Estimated by a model fitted to DFT

compound; theory; remark; result
Ti-terminated Ti2SC (0001) covered by Sb (0001); surrogate r2SCAN+rVV10; this method has passed no lab check, and failed one on pairs that react; ideal work of separation (W_sep) 2.32 J m⁻²
zinc blende-structured SiC (110) covered by V (110); surrogate r2SCAN+rVV10; this method failed its lab check; ideal work of separation (W_sep) 4.48 J m⁻²
Fm-3m Ag(111) on Pnma HfSi(210); surrogate r2SCAN+rVV10; -; separation work 2.16 J m⁻²
cubic Na2Se (111) on rhombohedral NaBiO3 (0001); surrogate r2SCAN+rVV10; -; separation work 0.68 J m⁻²
V-terminated V3Si (111) covered by Ni (111); surrogate r2SCAN+rVV10; this method has passed no lab check, and failed one on pairs that react; ideal work of separation (W_sep) 4.45 J m⁻²
cubic Nb3Sn (110) on cubic ScNiBi (110); surrogate r2SCAN+rVV10; this method failed a lab check: work of separation; separation work 2.94 J m⁻²
hexagonal Ru (10-10) on rhombohedral RbLuS2 (0001); surrogate r2SCAN+rVV10; this method failed a lab check: work of separation; separation work 0.55 J m⁻²
hexagonal close-packed Os (0001) on trigonal GaPO4 (0001); surrogate r2SCAN+rVV10; this method failed a lab check: work of separation; separation work 2.34 J m⁻²
I4/m Ti4O5(001) on P4/mmm TaRu(101); surrogate r2SCAN+rVV10; -; separation work 3.1 J m⁻²
R-3m RbYS2(11-20) on I4/mmm Li2CN2(101); surrogate r2SCAN+rVV10; -; separation work 0.55 J m⁻²
hexagonal Pt2Ge (11-21) on tetragonal Ta5Si3 (110); surrogate r2SCAN+rVV10; -; separation work 4.44 J m⁻²
hexagonal Nb2AlC (10-10) on zircon-type ZrSiO4 (110); surrogate r2SCAN+rVV10; this method failed a lab check: work of separation; separation work 1.11 J m⁻²
hexagonal PdTe (10-10) on rhombohedral perovskite LaCuO3 (01-12); surrogate r2SCAN+rVV10; -; separation work 1.29 J m⁻²
NbSi2 (11−21) covered by Ni (001); surrogate r2SCAN+rVV10; this method has passed no lab check, and failed one on pairs that react; ideal work of separation (W_sep) 4.64 J m⁻²
Im-3m Ta(110) on Pmmn TaNi3(010); surrogate r2SCAN+rVV10; -; separation work 5.23 J m⁻²
tetragonal Zr5Te4 (110) on tetragonal Cu2HgGeS4 (110); surrogate r2SCAN+rVV10; this method failed a lab check: work of separation; separation work 0.72 J m⁻²
B1 NdTe (100) on orthorhombic AlTaO4 (001); surrogate r2SCAN+rVV10; this method failed a lab check: work of separation; separation work 1.08 J m⁻²
α-Co2Si (001) on cubic LaCd (111); surrogate r2SCAN+rVV10; -; separation work 2.91 J m⁻²
fcc Cu (110) on hexagonal HfB2 (10-11); surrogate r2SCAN+rVV10; -; separation work 3.41 J m⁻²
cubic Rb2Se (111) on cubic ZnS (110); surrogate r2SCAN+rVV10; -; separation work 0.21 J m⁻²
orthorhombic Si2N2O (110) on cubic CuCl (110); surrogate r2SCAN+rVV10; -; separation work 0.84 J m⁻²
cubic Mo3Ge (111) on rhombohedral Ba2NF (0001); surrogate r2SCAN+rVV10; this method failed a lab check: work of separation; separation work 1.43 J m⁻²
rhombohedral NdAlO3 (11-20) on bixbyite Lu2O3 (110); surrogate r2SCAN+rVV10; -; separation work 1.71 J m⁻²
H-phase Ti2AlN (10-10) on cubic GaSb (110); surrogate r2SCAN+rVV10; this method failed a lab check: work of separation; separation work 1.05 J m⁻²